compound	space group	system	theory	remark	result
CrIr₆Mn	Pm3̄m	-	ML-r2SCAN meta-GGA	probably metallic, and in good metals electrons carry most of the heat	minimum lattice thermal conductivity 1.15 W/(m K)
CCoFeGe₂Y₄	I4̄m2	-	ML-r2SCAN meta-GGA	-	mean sound speed 3.35 km/s
Ac6Hf3MgZn2O18	P21/m	-	ML-r2SCAN+U	-	hole density of states mass 3.05 m_e
Ba3Sr21CuNi7	Pnnm	-	ML-r2SCAN meta-GGA	-	Young's modulus 22.1 GPa
BeSb₂Si	I4̄2d	at T = 300 K	ML-r2SCAN+rVV10	-	median lifetime (heat carriers) 211 ps
Ba₂Ni₁₇	R3̄m	-	ML-r2SCAN meta-GGA	-	elastic constant (C33) 207 GPa
Br₈CoCs₃Li₃	R3̄m	-	ML-r2SCAN+U+rVV10	-	hole mass (along c) 5.0 m_e
Ca₃In₂Pt₃	P6̄2m	-	ML-r2SCAN meta-GGA	-	lowest plasma frequency 3.64 eV
MgSiN2	I-42d	Bi on Si's site	ML-r2SCAN, against HSE06's band edges	-	defect's deepest level, from the nearer band edge 1.90 eV
BiSnAlS4	P21	-	ML-r2SCAN+rVV10 and r2SCAN	-	electron polaron binding 45 meV
Bi₂RhSc₆	P6̄2m	-	ML-r2SCAN meta-GGA	-	resistivity times mean free path 35.3 ×10⁻¹⁶ Ω m²
Ge₄Hf₅Sb₁₀Sn₆Ti₂Zr₃	P4mm	-	ML-r2SCAN meta-GGA	-	states at Fermi level with spin-orbit coupling 0.263 per eV per atom
Ba₂Rb₃Se₆U	C2/m	-	ML-r2SCAN+rVV10 shifted to the HSE06 gap	-	efficiency of an ideal solar cell 0.5 μm thick by direct absorption 10.5 %
Ca₂K₂NpO₆	C2/m	-	ML-r2SCAN meta-GGA	-	electron density of states mass 15.8 m_e
Al₄Ca₂N₇PZn₄	P1̄	at T = 300 K	ML-r2SCAN meta-GGA	-	lattice thermal conductivity in 100 nm grains 3.15 W/(m K)
Ca2CdNiAgF12	I422	-	ML-r2SCAN shifted to the HSE06 gap	-	direct absorption at 589 nm 0.1 per μm